Values estimated by a neural network for materials that may not exist (not simulated directly).

Task: estimate the ML-r²SCAN+rVV10 result for the NbN(100)/1L GaTe contact.
Answer: work of adhesion W_adh for rigid separation 0.86 J m⁻²

Q: What does ML-r2SCAN meta-GGA give for the (101) surface of HgMgS2 in I-42d, No. 122?
A: The ionization energy is 6.24 eV.

Task: estimate the ML-HSE06 hybrid DFT result for a Si_{S} center in S2Si in P21/c, No. 14 (remark: further charges may be stable).
Answer: donor level (+/0) above Ev 1.36 eV

Q: What does ML-HSE06 hybrid DFT give for Ba2CoO4 in Pnma?
A: The high-frequency dielectric constant is 4.07.

Task: estimate the ML-r2SCAN meta-GGA result for the a-ZrO2/crystalline Ir3WC4 interface (remark: a learned potential made the glass).
Answer: work of adhesion Wad for rigid separation 1.80 J m⁻²

Q: What does ML-HSE06 hybrid DFT give for the (211) surface of CaS in Pm-3m, No. 221 (from the bulk band edges)?
A: The ionization energy is 4.79 eV.

Task: estimate the ML-r²SCAN+U result for CrHO8Te3 in P21/c, No. 14.
Answer: valence-band hole effective mass 10.1 mₑ

Q: What does ML-r²SCAN+rVV10 give for Fm-3m BaO(100) on C2/m MgV2O6(001) (remark: this method failed a lab check)?
A: The interface separation energy is 1.02 J m⁻².

Task: estimate the ML-HSE06 hybrid DFT result for Ba3F11GeNb in C2/c, No. 15.
Answer: predicted bandgap 2.45 eV

Q: What does ML-HSE06 hybrid DFT give for a Si_{Al} center in AlInN2 in Pmc21, No. 26 (remark: further charges may be stable)?
A: The donor level (+/0) above Ev is 2.45 eV.

Q: What does ML-r²SCAN+rVV10 with HSE06 band edges give for monoclinic ScTaO4(110) with a wurtz-stannite Cu2ZnSiS4(010) overlayer?
A: The barrier height for holes going from Cu2ZnSiS4 to ScTaO4 is 2.80 eV.

Q: What does ML-HSE06 hybrid DFT give for CoGaRh6 in C2/m, No. 12?
A: The predicted bandgap is 0.00 eV.

Q: What does ML-r²SCAN+U give for Na2CoV2O4F6·2H2O in P21/c, No. 14?
A: The G is 26.1 GPa.

Q: What does an ML model of a dielectric-dependent hybrid + SOC give for the NaTaO3/La0.5Bi0.5ScO3 heterojunction on a (001) Sr0.5Pb0.5ZrO3 substrate (remark: this method failed a lab check)?
A: The barrier height for holes going from NaTaO3 to La0.5Bi0.5ScO3 is -0.44 eV.

Task: estimate the ML-r2SCAN meta-GGA result for the (001) surface of FePd8Al2 in C2/m.
Answer: WF 4.63 eV

Q: What does ML-r2SCAN meta-GGA give for CaHf2B2O8 in P-1 (at 300 K)?
A: The phonon thermal conductivity of the isotopically pure crystal is 4.1 W m⁻¹ K⁻¹.